A fitted model's guesses for materials that may not exist (not simulated directly).

[ML-r2SCAN with HSE06's shift] melt-quenched amorphous As39Te33Sn16Sb12 (remark: a learned potential made the glass; this method failed a lab check): predicted Tauc bandgap Eg = 0.36 eV
[ML-r2SCAN with HSE06's shift] melt-quenched amorphous Al0.5Si0.5O1.23N0.35 (remark: a learned potential made the glass; this method failed a lab check): predicted Tauc bandgap Eg = 5.57 eV
[ML-r2SCAN with HSE06's shift] melt-quenched amorphous Fe36Ge33Te31 (remark: a learned potential made the glass; this method failed a lab check): predicted Tauc bandgap Eg = 1.35 eV
[ML-r2SCAN with HSE06's shift] melt-quenched amorphous Te84As11Ga5 (remark: a learned potential made the glass; this method failed a lab check): predicted Tauc bandgap Eg = 0.57 eV
[ML-r2SCAN with HSE06's shift] melt-quenched amorphous As45Ge36S19 (remark: a learned potential made the glass; this method failed a lab check): predicted Tauc bandgap Eg = 0.66 eV
[ML-r2SCAN with HSE06's shift] melt-quenched amorphous Si0.65Mg0.35O1.04N0.41 (remark: a learned potential made the glass; this method failed a lab check): predicted Tauc bandgap Eg = 5.36 eV
[ML-r2SCAN with HSE06's shift] amorphous Al54La30Zr16 oxide (remark: a learned potential made the glass; this method failed a lab check): predicted Tauc bandgap Eg = 5.66 eV
[ML-r2SCAN with HSE06's shift] melt-quenched amorphous Si0.69Y0.27Al0.04O1.02N0.55 (remark: a learned potential made the glass; this method failed a lab check): predicted Tauc bandgap Eg = 4.91 eV
[ML-r2SCAN with HSE06's shift] melt-quenched amorphous SiO2-TeO2-ZrO2 (40 mol% TeO2 and 4 mol% ZrO2, balance SiO2) (remark: a learned potential made the glass; this method failed a lab check): predicted Tauc bandgap Eg = 3.95 eV
[ML-r2SCAN with HSE06's shift] melt-quenched amorphous Al2O3-SiO2-CaO (molar ratio 53.8:32.3:13.8) (remark: a learned potential made the glass; this method failed a lab check): predicted Tauc bandgap Eg = 5.91 eV
[ML-r2SCAN with HSE06's shift] melt-quenched amorphous Te38B27Se24Ca11 (remark: a learned potential made the glass; this method failed a lab check): predicted Tauc bandgap Eg = 1.49 eV
[ML-r2SCAN with HSE06's shift] melt-quenched amorphous Bi2O3-doped B2O3 (8 mol% Bi2O3) (remark: a learned potential made the glass; this method failed a lab check): predicted Tauc bandgap Eg = 5.76 eV
[ML-r2SCAN with HSE06's shift] melt-quenched amorphous SiO2-Al2O3-CaO (molar ratio 61.4:20.5:18.1) (remark: a learned potential made the glass; this method failed a lab check): predicted Tauc bandgap Eg = 6.57 eV
[ML-r2SCAN with HSE06's shift] melt-quenched amorphous B0.75W0.25O0.58N0.87 (remark: a learned potential made the glass; this method failed a lab check): predicted Tauc bandgap Eg = 3.38 eV
[ML-r2SCAN with HSE06's shift] melt-quenched amorphous ZrO2-Nb2O5-La2O3-HfO2 (molar ratio 56.6:13.2:12.6:17.6) (remark: a learned potential made the glass; this method failed a lab check): predicted Tauc bandgap Eg = 4.58 eV
[ML-r2SCAN with HSE06's shift] melt-quenched amorphous HfO2-SiO2-Al2O3 (molar ratio 60.5:36.9:2.6) (remark: a learned potential made the glass; this method failed a lab check): predicted Tauc bandgap Eg = 5.84 eV
[ML-r2SCAN with HSE06's shift] amorphous Co60Sc21Zr19 oxide (remark: a learned potential made the glass; this method failed a lab check): predicted Tauc bandgap Eg = 4.04 eV
[ML-r2SCAN with HSE06's shift] amorphous Hf85Lu15 oxide (remark: a learned potential made the glass; this method failed a lab check): predicted Tauc bandgap Eg = 5.48 eV
[ML-r2SCAN with HSE06's shift] melt-quenched amorphous Hf58Se25Te10Sb7 (remark: a learned potential made the glass; this method failed a lab check): predicted Tauc bandgap Eg = 2.38 eV
[ML-r2SCAN with HSE06's shift] amorphous As27S38Se35 (remark: a learned potential made the glass; this method failed a lab check): predicted Tauc bandgap Eg = 1.80 eV
[ML-r2SCAN with HSE06's shift] melt-quenched amorphous Al2O3-HfO2-Y2O3-ZrO2 (molar ratio 57.3:32.3:4:6.5) (remark: a learned potential made the glass; this method failed a lab check): predicted Tauc bandgap Eg = 5.80 eV
[ML-r2SCAN with HSE06's shift] amorphous In16As3Se72Te9 (remark: a learned potential made the glass; this method failed a lab check): predicted Tauc bandgap Eg = 1.12 eV
[ML-r2SCAN with HSE06's shift] melt-quenched amorphous Al2O3/CaO-doped SiO2 (6.4 mol% Al2O3 and 5.3 mol% CaO) (remark: a learned potential made the glass; this method failed a lab check): predicted Tauc bandgap Eg = 7.21 eV
[ML-r2SCAN with HSE06's shift] amorphous K52Si48 oxynitride with 7% N (remark: a learned potential made the glass; this method failed a lab check): predicted Tauc bandgap Eg = 5.04 eV